Rough figures, taken from calculations and perturbed at random.

Based on approximate DFT-HSE06, the Em (3D) for tantalum interstitial migration in diamond-cubic Si (Fd-3m, no. 227, q = +1, unpaired electrons: 2) is estimated at 2.08 eV.
Approximate DFT-r2SCAN puts the barrier to migration along the (0 0 1) plane for vacancy-mediated fluorine diffusion on the oxygen sublattice in wurtzite ZnO (P63mc, no. 186, q = +1) at about 2.02 eV.
Our approximate PBE0 estimate of the metastable E(0/-1) - E_VBM for an oxygen interstitial in β-Ga2O3 (C2/m, no. 12) is about 4.46 eV.
Our approximate DFT-r2SCAN estimate of the ΔE relative to the closest pair (lowest found, q = -4, d = 4.5 Å) for beryllium on the gallium site neighboring a vacant gallium site in α-GaN (remark: Be_Ga–v_Ga(-4) may not be converged; Be_Ga–v_Ga can rearrange into a lower defect) is about -0.4 eV.
Going by approximate DFT-HSE06, the E(+1/0) - E_VBM for carbon on the nitrogen site neighboring sulfur on the nitrogen site in α-GaN should be about 0.67 eV.
We report the approximate r2SCAN (Ansatz, on a learned potential's structure, coarse mesh) ΔE_seg per defect for a Σ9(114) grain boundary in W, second form, with Cl in hole 2 and Cl for its roomy atom as -2.25 eV.
The approximate DFT-HSE06 value of the E(0/-2) - E_VBM for magnesium on the aluminum site neighboring silicon on the aluminum site in theta-Al2O3 is 6.7 eV.
With exchange and correlation described by approximate DFT-HSE06, the E_CBM - E(+1/0) for gallium on the magnesium site neighboring nitrogen on the oxygen site in rock-salt MgO is about 5.1 eV.
Evaluating the E_seg (from bulk Si) for nitrogen occupying Ge or Si lattice sites at the interface of Si0.75Ge0.25 on (110)-oriented silicon (impurity sheet density 1.19×10¹⁴ cm⁻²) (remark: another sort of site lies lower; the alloy is an ordered stand-in) with approximate DFT-HSE06 gives -0.2 eV.
At the approximate DFT-HSE06 level, the relative energy E_rel at the indium site in the 1st atomic plane of InP (main interface site taken as zero) for interfacial Ga occupying Al or In lattice sites in the In0.5Al0.5As/InP(001) heterostructure (impurity sheet density 1.43×10¹⁴ cm⁻²) is 0.0 eV.
